| compound | theory | remark | result |
|---|---|---|---|
| monolayer MoTe2 channel with an amorphous Ta0.8Al0.2O2.3 dielectric | ML-r2SCAN with hybrid band edges | a learned potential made the glass; this method failed a lab check | conduction band offset (Ta0.8Al0.2O2.3 relative to MoTe2) 0.59 eV |
| 4H-SiC channel with an amorphous MgO1.29Be0.14 dielectric | ML-r2SCAN with hybrid band edges | a learned potential made the glass; this method failed a lab check | conduction band offset (Mg1O1.29Be0.14 relative to 4H-SiC) 0.07 eV |
| SiGe channel with an amorphous Ca0.7La0.3O1.15 dielectric | ML-r2SCAN with hybrid band edges | a learned potential made the glass; this method failed a lab check | conduction band offset (Ca0.7La0.3O1.15 relative to SiGe) 1.68 eV |
| InP channel with an amorphous Si0.7Al0.3O1.59N0.18 dielectric | ML-r2SCAN with hybrid band edges | a learned potential made the glass; this method failed a lab check | conduction band offset (Si0.7Al0.3O1.59N0.18 relative to InP) 4.09 eV |
| amorphous Ga2O3 on InAs | ML-r2SCAN with hybrid band edges | a learned potential made the glass; this method failed a lab check | conduction band offset (Ga2O3 relative to InAs) 1.23 eV |
| Ge channel with an amorphous Y2O3 dielectric | ML-r2SCAN with hybrid band edges | a learned potential made the glass; this method failed a lab check | conduction band offset (Y2O3 relative to Ge) 2.40 eV |
| amorphous Nb0.7Ba0.3O2.05 on GaAs | ML-r2SCAN with hybrid band edges | a learned potential made the glass; this method failed a lab check | conduction band offset (Nb0.7Ba0.3O2.05 relative to GaAs) 1.15 eV |
| amorphous Zr0.7Y0.3O1.85 on GaN | ML-r2SCAN with hybrid band edges | a learned potential made the glass; this method failed a lab check | conduction band offset (Zr0.7Y0.3O1.85 relative to GaN) 1.40 eV |
| amorphous Zn0.6Sn0.4O1.4 on 4H-SiC | ML-r2SCAN with hybrid band edges | a learned potential made the glass; this method failed a lab check | conduction band offset (Zn0.6Sn0.4O1.4 relative to 4H-SiC) -1.85 eV |
| Ga2AsP channel with an amorphous Ta0.7Si0.3O2.35 dielectric | ML-r2SCAN with hybrid band edges | a learned potential made the glass; this method failed a lab check | conduction band offset (Ta0.7Si0.3O2.35 relative to Ga2AsP) 0.93 eV |
| 4H-SiC channel with an amorphous La0.7Ga0.3O1.5 dielectric | ML-r2SCAN with hybrid band edges | a learned potential made the glass; this method failed a lab check | conduction band offset (La0.7Ga0.3O1.5 relative to 4H-SiC) 0.18 eV |
| amorphous Ti0.8Si0.2O1.71P0.19 on GaN | ML-r2SCAN with hybrid band edges | a learned potential made the glass; this method failed a lab check | conduction band offset (Ti0.8Si0.2O1.71P0.19 relative to GaN) 1.30 eV |
| 4H-SiC channel with an amorphous Tb0.7P0.3O1.1N0.47 dielectric | ML-r2SCAN with hybrid band edges | a learned potential made the glass; this method failed a lab check; 4f levels left out | conduction band offset (Tb0.7P0.3O1.1N0.47 relative to 4H-SiC) 0.96 eV |
| monolayer WS2 channel with an amorphous Sr0.6La0.4O1.2 dielectric | ML-r2SCAN with hybrid band edges | a learned potential made the glass; this method failed a lab check | conduction band offset (Sr0.6La0.4O1.2 relative to WS2) 3.04 eV |
| SiGe3 channel with an amorphous Sc0.7Zr0.3O1.2N0.3 dielectric | ML-r2SCAN with hybrid band edges | a learned potential made the glass; this method failed a lab check | conduction band offset (Sc0.7Zr0.3O1.2N0.3 relative to SiGe3) 1.75 eV |
| Si3Ge channel with an amorphous Pr0.5Ti0.5O1.07N0.46 dielectric | ML-r2SCAN with hybrid band edges | a learned potential made the glass; this method failed a lab check; 4f levels left out | conduction band offset (Pr0.5Ti0.5O1.07N0.46 relative to Si3Ge) 1.04 eV |